README: all listed values are machine-learned estimates of what the stated method would give and should not be cited as calculations or measurements. Some random noise has been added.

The ML-r2SCAN value of the segregation energy (dopant energy at the best interface site minus that inside the semiconductor) for As substituting for Si sitting between the HfGe2 film and the Si(001) surface (remark: an idealized interface) is -1.0 eV.
ML-r2SCAN puts the interface segregation energy (referenced to the dopant inside the semiconductor, negative if the best interface site attracts it) for one Mo atom in an interstitial position located at the SiGe(001)/HfSi boundary (remark: an idealized interface) at -2.7 eV.
ML-r2SCAN | Si on the Ge sublattice placed at the Sn (white tin)-on-Ge(111) interface (remark: an idealized interface) | bulk-to-interface segregation energy | -0.4 eV
ML-r2SCAN | interstitial Mo at an interface site in the Ni3Sn4/Si(111) stack (remark: an idealized interface) | interfacial segregation energy | about -2.5 eV
Turning to an extra N atom between lattice sites at the interface between La5Si3 and Si(001) (remark: an idealized interface), the ML-r2SCAN energy of segregation (dopant at the optimal interface site minus dopant in the semiconductor) amounts to -2.4 eV.
ML-r2SCAN | interstitial B at the junction of TaRh3 (relaxed from COD 1537859) and Si(001) (remark: an idealized interface) | dopant segregation energy (positive if the dopant prefers the semiconductor interior to every interface site) | -3.8 eV
Next is an interface between WGe2 and Ge(111) containing one Na atom in an interstitial position (remark: an idealized interface), where ML-r2SCAN puts the segregation energy (energy change on moving the dopant from inside the semiconductor to its most stable interface site) at about -0.3 eV.
At the ML-r2SCAN level, the segregation energy (energy change on moving the dopant from inside the semiconductor to its most stable interface site) for the Al interstitial in the interfacial region of Rh2Si (Co2Si type)/Si(111) (remark: an idealized interface) is -3.3 eV.
The segregation energy obtained with ML-r2SCAN for an interstitial vanadium atom at the interface between Eu (bcc) and SiGe(001) (remark: an idealized interface) is -2.38 eV.
The ML-r2SCAN number for the segregation energy (final minus initial energy as the dopant leaves the semiconductor interior for the best interface site) of the AuGa (relaxed from COD 9008926)/Ge(110) interface with an interstitial Ru atom (remark: an idealized interface) is -1.6 eV.
The table lists the ML-r2SCAN segregation energy (energy change on moving the dopant from inside the semiconductor to its most stable interface site) for substitutional As on the Si site at the boundary between Si(110) and a film of Cr3Ga (relaxed from COD 1524415) (remark: an idealized interface) as -0.92 eV.
